Estimated by a model fitted to DFT

Task: estimate the ML-estimated r2SCAN+rVV10 result for the Mo2N (001)/NbAs (001) interface.
Answer: work of interfacial separation 4.1 J/m^2

Q: What does ML-estimated r2SCAN+rVV10 give for Fm-3m K2S(111) on P42/nmc ZrO2(100)?
A: The work of interfacial separation is 0.5 J/m^2.

Task: estimate the ML-estimated r2SCAN+rVV10 result for the ZrC (100)/BaTe2 (112) interface (remark: this method failed a lab check: work of separation).
Answer: work of interfacial separation 0.8 J/m^2

Q: What does ML-estimated r2SCAN+rVV10 give for the Au (111)/Mo3B2 (110) interface?
A: The work of interfacial separation is 3.7 J/m^2.

Q: What does ML-estimated r2SCAN+rVV10 give for the SmRh (110)/Re (10-11) interface?
A: The work of interfacial separation is 3.9 J/m^2.

Task: estimate the ML-estimated r2SCAN+rVV10 result for the RhSi (100)/WSi2 (001) interface.
Answer: work of interfacial separation 3.4 J/m^2

Task: estimate the ML-estimated r2SCAN+rVV10 result for the Ru5Si3 (010)/AlB2-type YSi2 (10-11) interface.
Answer: work of interfacial separation 3.6 J/m^2

Task: estimate the ML-estimated r2SCAN+rVV10 result for Pm-3m TmIn3(100) on P63/mmc Tb(0001).
Answer: work of interfacial separation 2.5 J/m^2

Q: What does ML-estimated r2SCAN+rVV10 give for the FeRh (111)/Th (100) interface?
A: The work of interfacial separation is 3.6 J/m^2.

Q: What does ML-estimated r2SCAN+rVV10 give for the HfTe3 (001)/Be (10-10) interface?
A: The work of interfacial separation is 0.7 J/m^2.

Task: estimate the ML-estimated r2SCAN+rVV10 result for the Nd2O2Se (0001)/Mg4Ta2O9 (0001) interface.
Answer: work of interfacial separation 1 J/m^2

Q: What does ML-estimated r2SCAN+rVV10 give for the CuRhO2 (10-14)/RuSb2 (110) interface?
A: The work of interfacial separation is 1.8 J/m^2.

Q: What does ML-estimated r2SCAN+rVV10 give for F-43m GaAs(100) on Fd-3m ZnGa2O4(100)?
A: The work of interfacial separation is 2.2 J/m^2.

Q: What does ML-estimated r2SCAN+rVV10 give for quartz-structured SiO2 (0001) covered by K (110) (remark: this method failed a lab check: a work of adhesion's change between two substrates)?
A: The work of separation (WoS) is 0.4 J/m^2.

Q: What does ML-estimated r2SCAN+rVV10 give for Ag(001) on Na2O(110) (antifluorite structure) (remark: this method failed a lab check: a work of adhesion's change between two substrates)?
A: The work of separation (WoS) is 1 J/m^2.

Q: What does ML-estimated r2SCAN+rVV10 give for the CaNb2O6 (100)/perovskite CaSnO3 (001) interface?
A: The work of interfacial separation is 1.2 J/m^2.

Task: estimate the ML-estimated r2SCAN+rVV10 result for the hexagonal NbN (10-10)/CaSe (100) interface (remark: this method failed a lab check: work of separation).
Answer: work of interfacial separation 0.6 J/m^2

Task: estimate the ML-estimated r2SCAN+rVV10 result for the BiFeO3 (11-20)/cubic La2O3 (110) interface.
Answer: work of interfacial separation 1.6 J/m^2

Q: What does ML-estimated r2SCAN+rVV10 give for the PbSe (110)/In4Te3 (010) interface?
A: The work of interfacial separation is 0.5 J/m^2.

Task: estimate the ML-estimated r2SCAN+rVV10 result for P-3m1 ZrTe2(0001) on P4/nmm NdOBr(001) (remark: this method failed a lab check: work of separation).
Answer: work of interfacial separation 0.2 J/m^2

Q: What does ML-estimated r2SCAN+rVV10 give for Si-terminated V3Si (111) covered by Os (0001) (remark: this method has passed no lab check, and failed one on pairs that react)?
A: The work of separation (WoS) is 4.8 J/m^2.

Task: estimate the ML-estimated r2SCAN+rVV10 result for the MoP (0001)/InGaSb2 (100) [zincblende (110)] interface (remark: this method failed a lab check: work of separation).
Answer: work of interfacial separation 2.7 J/m^2

Q: What does ML-estimated r2SCAN+rVV10 give for the Mo3Si (111)/ScVO4 (100) interface (remark: this method failed a lab check: work of separation)?
A: The work of interfacial separation is 1.8 J/m^2.

Q: What does ML-estimated r2SCAN+rVV10 give for the NbGa3 (101)/CsPbF3 (110) interface (remark: this method failed a lab check: work of separation)?
A: The work of interfacial separation is 0.7 J/m^2.